Surrogate-model predictions for possibly hypothetical materials

Mg9Sr4Te16Zn3 (012) surface [Pnma]
functional: ML-r²SCAN+rVV10
E_vac − E_VBM: 5.06 eV

sodium metasilicate (011) surface [P2_12_12_1]
functional: ML-DFT (r2SCAN)
E_vac − E_VBM: 4.54 eV

Ag3Ga9N15PSb2 (11-20) surface [R3m]
functional: ML-DFT (r2SCAN)
E_vac − E_VBM: 5.00 eV

F11P2Sr6Zn2 (10-10) surface [P6_3mc]
functional: ML-DFT (r2SCAN)
E_vac − E_VBM: 3.01 eV

Ir2Sb2TaY (112) surface [Pmn2_1]
functional: ML-DFT (r2SCAN)
E_vac − E_VBM: 4.03 eV

RbS5Ta (010) surface [P2_1/c]
functional: ML-DFT (r2SCAN)
E_vac − E_VBM: 4.80 eV

Sr3Ga2O6 [I4/mmm], (105) surface
functional: ML-DFT (r2SCAN)
E_vac − E_VBM: 4.54 eV

KLuMnS3 (010) surface [Cmcm]
functional: ML-DFT (r2SCAN)
E_vac − E_VBM: 3.14 eV

Ga4NiO8Sn (01-15) surface [R-3m]
functional: ML-r²SCAN+U
E_vac − E_VBM: 5.52 eV

In2S3 [P321], (0001) surface
functional: ML-r²SCAN+rVV10
E_vac − E_VBM: 6.61 eV

AgCuO4Y2 (100) surface [P2/c]
functional: ML-DFT (r2SCAN)
E_vac − E_VBM: 4.96 eV

Hf8Se18Zr (0001) surface [R-3m]
functional: ML-r²SCAN+rVV10
E_vac − E_VBM: 6.03 eV